{"compound": "fcc Rh", "system": "Fe in dilute solid solution", "method": "ML-r2SCAN meta-GGA", "E_sol relative to the pure solute element [eV]": -0.39}
{"compound": "body-centered cubic Ta", "system": "W in dilute solid solution", "method": "ML-r2SCAN meta-GGA", "E_sol relative to the pure solute element [eV]": -0.17}
{"compound": "face-centered cubic Pt", "system": "Al in dilute solid solution", "method": "ML-r2SCAN meta-GGA", "E_sol relative to the pure solute element [eV]": -2.96}
{"compound": "Bi", "space_group": "C2/m", "system": "dilute V solute", "method": "ML-r2SCAN+rVV10", "E_sol relative to the pure solute element [eV]": 1.26}
{"compound": "Sn", "space_group": "I41/amd, #141", "system": "Ag in dilute solid solution", "method": "ML-r2SCAN meta-GGA", "E_sol relative to the pure solute element [eV]": 0.42}
{"compound": "In", "space_group": "I41/amd, #141", "system": "Ga in dilute solid solution", "method": "ML-r2SCAN meta-GGA", "E_sol relative to the pure solute element [eV]": 0.37}
{"compound": "V", "space_group": "Im-3m, #229", "system": "Ca in dilute solid solution", "method": "ML-r2SCAN meta-GGA", "E_sol relative to the pure solute element [eV]": 3.44}
{"compound": "Li", "space_group": "P63/mmc, #194", "system": "Mo in dilute solid solution", "method": "ML-r2SCAN meta-GGA", "E_sol relative to the pure solute element [eV]": 1.80}
{"compound": "Cu", "space_group": "I-43m", "system": "dilute Al solute", "method": "ML-r2SCAN meta-GGA", "E_sol relative to the pure solute element [eV]": -0.74}
{"compound": "Ti", "space_group": "P63/mmc, #194", "system": "Sn in dilute solid solution", "method": "ML-r2SCAN meta-GGA", "E_sol relative to the pure solute element [eV]": -1.10}